Rough figures, taken from calculations and perturbed at random

{"compound": "rutile GeO₂", "space_group": "P4₂/mnm", "system": "complex formed by a Ge vacancy defect and H at an interstitial site (Vac(Ge)–Hᵢ)", "method": "approximate HSE06 hybrid DFT", "remark": "v_Ge–H_i can rearrange into a lower defect; v_Ge(-4) may not be converged; v_Ge can rearrange into a lower defect", "pairing energy for Fermi energy at the conduction band edge (isolated defects minus complex) [eV]": 3.78}